These calculated values have been blurred a little, so none is exact

## wurtzite aluminum nitride, beryllium–zinc complex ($\mathrm{Be_{Al}}$–$\mathrm{Zn_{Al}}$)
approximate HSE results
pairing energy (energy cost of separating the pair) for ($\mathrm{Be_{Al}}$–$\mathrm{Zn_{Al}}$)$^{+}$ formed from $\mathrm{Be_{Al}}^{0}$ + $\mathrm{Zn_{Al}}^{+}$: 0.36 eV

## monoclinic zirconia, magnesium–tantalum complex ($\mathrm{Mg_{Zr}}$–$\mathrm{Ta_{Zr}}$)
approximate HSE results
pairing energy (energy cost of separating the pair) for neutral pair from neutral constituents: 3.11 eV

## sapphire (alumina), germanium–oxygen complex ($\mathrm{Ge_{Al}}$–$\mathrm{O_{i}}$)
approximate HSE results
pairing energy (energy cost of separating the pair) for ($\mathrm{Ge_{Al}}$–$\mathrm{O_{i}}$)$^{-}$ formed from $\mathrm{Ge_{Al}}^{+}$ + $\mathrm{O_{i}}^{2-}$: 1.03 eV

## baddeleyite-type hafnium oxide, carbon–fluorine complex ($\mathrm{C_{O}}$–$\mathrm{F_{i}}$)
approximate HSE results
remark: the host may rearrange around C_O–F_i(-1); C_O–F_i can rearrange into a lower defect
(−/3−) thermodynamic transition level above the valence band edge: 3.86 eV

## silicon-I, carbon–vacancy pair ($\mathrm{C_{Si}}$–$\mathrm{V_{Si}}$)
approximate HSE results
remark: the host may rearrange around v_Si(-2)
pairing energy (energy cost of separating the pair) for ($\mathrm{C_{Si}}$–$\mathrm{V_{Si}}$)$^{2-}$ formed from $\mathrm{C_{Si}}^{0}$ + $\mathrm{V_{Si}}^{2-}$: 0.55 eV

## HZO (space group Pc), aluminum–magnesium complex ($\mathrm{Al_{Hf}}$–$\mathrm{Mg_{Hf}}$), long-range-ordered alloy
approximate HSE results
remark: the host may rearrange around Al_Hf–Mg_Hf(+1); a lower state of Al_Hf–Mg_Hf(+1) may be missing; the host may rearrange around Al_Hf–Mg_Hf(0)
(+/0) thermodynamic transition level above the valence band edge: 0.81 eV

## bixbyite In2O3 (space group Ia-3), Ti on In's site next to interstitial O
approximate HSE results
pairing energy (energy cost of separating the pair) for ($\mathrm{Ti_{In}}$–$\mathrm{O_{i}}$)$^{+}$ formed from $\mathrm{Ti_{In}}^{+}$ + $\mathrm{O_{i}}^{0}$: 0.27 eV

## Cu2O (space group Pn-3m), N on O's site next to interstitial H
approximate HSE results
pairing energy (energy cost of separating the pair) for neutral pair from neutral constituents: 1.58 eV

## zircon-type ZrSiO$_4$, aluminum–lanthanum complex ($\mathrm{Al_{Si}}$–$\mathrm{La_{Zr}}$)
approximate HSE results
remark: Al_Si–La_Zr(+2) can rearrange into a lower defect; the host may rearrange around Al_Si–La_Zr(+2)
pairing energy (energy cost of separating the pair) for ($\mathrm{Al_{Si}}$–$\mathrm{La_{Zr}}$)$^{2+}$ formed from $\mathrm{Al_{Si}}^{+}$ + $\mathrm{La_{Zr}}^{+}$: 0.96 eV

## fluorite calcium fluoride, oxygen–fluorine complex ($\mathrm{O_{F}}$–$\mathrm{F_{i}}$)
approximate HSE results
(0/−) thermodynamic transition level above the valence band edge: 3.8 eV

## wurtzite GaN (space group P63mc), As on N's site next to F on N's site
approximate HSE results
pairing energy (energy cost of separating the pair) for neutral pair from neutral constituents: 1.13 eV

## cubic Y2O3 (space group Ia-3), Al on Y's site next to a vacancy of O
approximate HSE results
pairing energy (energy cost of separating the pair) for ($\mathrm{Al_{Y}}$–$\mathrm{V_{O}}$)$^{+}$ formed from $\mathrm{Al_{Y}}^{0}$ + $\mathrm{V_{O}}^{+}$: 0.23 eV

## BN (space group F-43m), Zr migration by the interstitial mechanism, zinc-blende, charge +4
approximate r²SCAN results
remark: In r2SCAN a form with the displaced host atom further from the guest, or the host further rearranged, lies up to 0.6 eV below the lowest compact form
migration barrier for 3D diffusion: 3.52 eV

## InGaZnO4 (space group P2/m), W on In's site next to interstitial H, an ordered alloy
approximate HSE results
remark: W_In–H_i(+4) may not be converged; W_In(+3) may not be converged
pairing energy (energy cost of separating the pair) for ($\mathrm{W_{In}}$–$\mathrm{H_{i}}$)$^{4+}$ formed from $\mathrm{W_{In}}^{3+}$ + $\mathrm{H_{i}}^{+}$: -0.85 eV

## wurtzite ZnO (space group P63mc), Cu on Zn's site next to interstitial H
approximate HSE results
pairing energy (energy cost of separating the pair) for Fermi level in the middle of the gap: 0.14 eV

## zinc-blende InP (space group F-43m), P on In's site next to P on In's site
approximate HSE results
(2+/0) thermodynamic transition level above the valence band edge: 1.75 eV